Surrogate-model predictions

Calculations on Y5Ge3 (0001) deposited on hexagonal CdS (0001)A with ML-predicted r2SCAN+rVV10 (remark: this method failed a lab check: work of separation) yield a work of separation of 2.3 J/m². With ML-predicted r2SCAN+rVV10, we obtain for Cu3Al (100) deposited on SrPd5 (11-21) a work of separation of 3.2 J/m². Calculations on Al (100) deposited on hexagonal La (0001) with ML-predicted r2SCAN+rVV10 yield a work of separation of 2.3 J/m². With ML-predicted r2SCAN+rVV10, we obtain for β-W (110) deposited on WC (10-10) a work of separation of 5.6 J/m². Calculations on Im-3m Cr(110) on Pca21 ZrO2(110) with ML-predicted r2SCAN+rVV10 (remark: this method failed a lab check: work of separation) yield a work of separation of 2.4 J/m². With ML-predicted r2SCAN+rVV10, we obtain for PrB6 (111) deposited on Ba2Nb5O9 (001) a work of separation of 1.1 J/m². Calculations on Hf2Te (001) deposited on hexagonal Si3N4 (10-10) with ML-predicted r2SCAN+rVV10 (remark: this method failed a lab check: work of separation) yield a work of separation of 2 J/m². With ML-predicted r2SCAN+rVV10, we obtain for Hf2Si (001) deposited on ErAs (100) a work of separation of 2.6 J/m². Calculations on Sn (110) deposited on BaHI (001) with ML-predicted r2SCAN+rVV10 (remark: this method failed a lab check: work of separation) yield a work of separation of 0.2 J/m². With ML-predicted r2SCAN+rVV10, we obtain for Nb-terminated 211 MAX-type Nb2AlC (0001) with an Al (001) overlayer (remark: this method has passed no lab check, and failed one on pairs that react) a work of separation of 4.3 J/m². With ML-predicted r2SCAN+rVV10, we obtain for TbAs (100) deposited on SiSe2 (110) (remark: this method failed a lab check: work of separation) a work of separation of 0.3 J/m². With ML-predicted r2SCAN+rVV10, we obtain for Cu (100) deposited on Pb2OClF (010) (remark: this method failed a lab check: work of separation) a work of separation of 0.6 J/m². Calculations on Sc3InN (100) deposited on NdGa2 (10-11) with ML-predicted r2SCAN+rVV10 yield a work of separation of 2.1 J/m². With ML-predicted r2SCAN+rVV10, we obtain for P63mc AlN(11-20) on I41/amd CaCrO4(101) a work of separation of 1.2 J/m². Calculations on O-terminated delafossite-type PtCoO2 (0001) with a CuAu (101) overlayer with ML-predicted r2SCAN+rVV10 (remark: this method has passed no lab check, and failed one on pairs that react) yield a work of separation of 2.6 J/m². With ML-predicted r2SCAN+rVV10, we obtain for ErMg (110) deposited on Ca2Al2O5 (010) (remark: this method failed a lab check: work of separation) a work of separation of 2.3 J/m². Calculations on Fm-3m PaN(111) on P-3m1 SiTe2(0001) with ML-predicted r2SCAN+rVV10 yield a work of separation of 2.5 J/m². Calculations on tetragonal GeO2 (100) deposited on SnF4 (001) with ML-predicted r2SCAN+rVV10 yield a work of separation of 0.2 J/m². Calculations on Fm-3m Pb(100) on Fm-3m Rb2TeCl6(100) with ML-predicted r2SCAN+rVV10 (remark: this method failed a lab check: work of separation) yield a work of separation of 0.2 J/m². With ML-predicted r2SCAN+rVV10, we obtain for TiTc (110) deposited on BaZnOS (110) (remark: this method failed a lab check: work of separation) a work of separation of 2.5 J/m². With ML-predicted r2SCAN+rVV10, we obtain for NbB2 (11-20) deposited on Cu3Al (001) a work of separation of 2.9 J/m². With ML-predicted r2SCAN+rVV10, we obtain for Co2MnSi (110) deposited on Bi2Al4O9 (100) (remark: this method failed a lab check: work of separation) a work of separation of 0.7 J/m². With ML-predicted r2SCAN+rVV10, we obtain for Mo3B2 (201) deposited on WC (10-10) a work of separation of 4.8 J/m². Calculations on BaAg5 (10-10) deposited on RuGa2 (010) with ML-predicted r2SCAN+rVV10 (remark: this method failed a lab check: work of separation) yield a work of separation of 2.1 J/m².